Estimates, from a fitted model

# ML-estimated Debye temperature θ_D [kelvins]; ML-estimated formation enthalpy [eV/atom]; ML-estimated thermal conductivity [W/(m K)]; ML-estimated melting temperature T_m [K]
Ba2Cd2Ni(SeO)2: 212 -1.64 1.52 1468
Nb3PtS6: 300 -1.12 3.61 1595
TaSnPd: 234 -0.32 9.0 1611
InFeRu2: 310 -0.02 18.6 1596
CsNbGeO5: 362 -2.44 1.52 1503
PdP: 295 -0.49 17.7 1154
LaCoC2: 446 -0.34 6.1 1853
Fe0.7Ru0.3: 468 0.06 37.1 1697
LaCo4As12: 405 -0.41 4.24 1425
Hf3Os4Pb13: 162 -0.04 6.6 1158
Al0.45Ru2.55Si: 420 -0.48 12.1 2022
BaInPt: 177 -0.77 13.8 1402
VSbS: 323 -0.67 3.18 1370
Co2LiSn2: 347 -0.20 13.9 1155
SiRhW: 386 -0.49 9.8 2048
TmFe4Sn8: 291 -0.16 7.5 1162